Surrogate-model predictions

cuprite Cu2O, Y-on-Cu substitution complexed with an Y-on-Cu substitution by ML-HSE06 (remark: shallow levels aren't counted) -> transition level above valence band (+3/+2) 0.21 eV
GaN, Ca-on-Ga substitution complexed with a N self-interstitial by estimated HSE06 (remark: shallow levels aren't counted) -> transition level above valence band (+2/+1) 0.87 eV